Estimates, from a fitted model

Columns: ML-estimated static dielectric constant; ML-estimated bandgap [eV]; ML-estimated Debye temperature [K]; ML-estimated ΔH_f [eV/atom]; ML-estimated highest phonon frequency [cm⁻¹]
O₆RuTbV 15 1.1 410 -2.49 860
CrGeP₃Zn 19 0.67 400 -0.32 420
HN₃ 3.8 5.2 270 0.43 3600
Cr₂FeNaO₈ 10 1.5 380 -1.76 940
ScNi2TaO6 16 3.2 530 -2.56 780
GeMgNa₂O₄ 6.7 5.1 450 -2.35 780
Ca₂FeSe₃ 14 1.3 240 -1.54 260
Ca₄O₁₀PrTm₃ 19 5.4 430 -3.62 660